Si₁₉H₁₅FO₂ (P-1) was studied in ML-r2SCAN+rVV10, where its E_CB2 − E_CB1 equals 0.07 eV.
Within ML-r2SCAN meta-GGA, LiAgC₂N₂ (C2/c) is found to have an E_CB2 − E_CB1 of 0.83 eV.
Within ML-r2SCAN+rVV10, RbK3Ag2As2 (Pm) is found to have an E_CB2 − E_CB1 of 0.35 eV.
Within ML-r2SCAN+rVV10, Rb3OBr (P63/mmc) is found to have an E_CB2 − E_CB1 of 1.40 eV.
Within ML-r2SCAN+rVV10, Pa₄KCs₃S₈O₄ (C222) is found to have an E_CB2 − E_CB1 of 0.04 eV.
bismuth lanthanum fluoride (BiLaF₆) (R-3) was studied in ML-r2SCAN meta-GGA, where its E_CB2 − E_CB1 equals 0.16 eV.
AgAl₄Na₃Te₄O₄ (Pm) was studied in ML-r2SCAN+rVV10, where its E_CB2 − E_CB1 equals 0.57 eV.
LiSbSiO5 (C2/c) was studied in ML-r2SCAN meta-GGA, where its E_CB2 − E_CB1 equals 2.70 eV.